# Output of a DFT surrogate

Calculations on Mo12Al2GaSi [Fm-3] with ML-DFT-r2SCAN yield a formation energy of -0.22 eV per atom.
Calculations on amorphous 67TiO2·33SiO2 with ML-DFT-r2SCAN (remark: a learned potential made the glass) yield a per-atom formation energy of -2.91 eV per atom.
Calculations on a (110)-oriented CaAl4 surface [I4/mmm, No. 139] with ML-DFT-r2SCAN yield a surface energy σ of 0.85 J m-2.
Calculations on amorphous Si69B31 oxynitride with 22% N with ML-r2SCAN+rVV10 (remark: a learned potential made the glass) yield an energy of formation ΔE_f of -2.36 eV per atom.
With ML-r2SCAN+rVV10, we obtain for Au as a dilute alloying solute in magnesium [R-3m, No. 166] a solution enthalpy referenced to the pure solute element of -0.88 eV.
With ML-DFT-r2SCAN, we obtain for SbB2O4F [P32, No. 145] a G of 54 GPa.
Calculations on K2LiBr3 [Immm, No. 71] with ML-r2SCAN+rVV10 yield a formation energy of -1.88 eV per atom.
Calculations on a (110)-oriented NdN2 surface [Immm, No. 71] with ML-r2SCAN+rVV10 yield a surface energy σ of 1.04 J m-2.
Calculations on amorphous 93.6GeO2·3.7La2O3·2.7P2O5 with ML-r2SCAN with HSE06's shift (remark: a learned potential made the glass; this method failed a lab check) yield an estimated E_g (Tauc) of 4.84 eV.
Calculations on neodymium heptatantalate [Pm, No. 6] with ML-DFT-HSE06 (remark: 4f levels left out) yield an estimated band gap of 4.17 eV.
Calculations on In/Sc site exchange in Sc10In6GaSi2 [Cccm, No. 66] (charge: 0) with ML-DFT-r2SCAN yield a swap energy ΔE_swap for two nearby atoms of 1.24 eV.
With ML-r2SCAN+rVV10, we obtain for AgCuZnSiTe4 [I-4, No. 82] an electron effective mass m* of 0.188 m0.
With ML-DFT (LDA), we obtain for Y8Zr3Te2P9 [Fmm2] a G of 62 GPa.
Calculations on Ag3Sn4Pt3Rh2 [Pmc21, No. 26] with ML-DFT-r2SCAN yield an estimated band gap of 0.00 eV.
With ML-DFT-HSE06, we obtain for amorphous Ge21Si14Te65 (remark: a learned potential made the glass) an estimated electronic band gap ignoring tail states of 1.39 eV.
Calculations on Pm-3m ZrIr3(100) on I-42d ZnGeP2(110) with ML-r2SCAN+rVV10 with HSE06 band edges (remark: this method failed a lab check) yield an E_c − E_F at the interface of 1.03 eV.
With ML-DFT-HSE06, we obtain for C11H12Cl3N2O2PS [P-1, No. 2] an estimated band gap of 4.20 eV.
Calculations on ZrH2(101) (I4/mmm) on an AlSb(110) (F-43m) substrate with ML-r2SCAN+rVV10 with HSE06 band edges (remark: this method failed a lab check) yield an E_c − E_F at the interface of 0.79 eV.
Calculations on K18SbP5 [Cm, No. 8] with ML-HSE06 with spin-orbit coupling yield an estimated band gap of 0.75 eV.
With ML-DFT-r2SCAN, we obtain for TiMoGaC [P-6m2, No. 187] a Drude plasma frequency of 3.90 eV.
With ML-r2SCAN+rVV10, we obtain for a-Si0.5Al0.23Ba0.18Ca0.09O0.146N0.979 (remark: a learned potential made the glass) a material density of 3.65 g/cm³.
With ML-r2SCAN+rVV10, we obtain for amorphous Ta72Y13Fe10Si5 oxide (remark: a learned potential made the glass) a material density of 7.01 g/cm³.
Calculations on V4CoGe [P4/mcc, No. 124] with ML-DFT-PBEsol yield a compression modulus of 209 GPa.
With ML-DFT-r2SCAN, we obtain for the (0001) surface of KTa4O6(N3) [P6/mmm] (from the bulk band edges) an ionization potential (IP) of 4.85 eV.